Estimates, from a fitted model

CePt₂ intermetallic is characterized by a room-temperature ML-estimated shear modulus of 61 GPa.
the niobium vanadium silicide NbVSi is characterized by a room-temperature ML-estimated shear modulus of 126 GPa.
BeGeAs₂ is characterized by a room-temperature ML-estimated shear modulus of 57 GPa.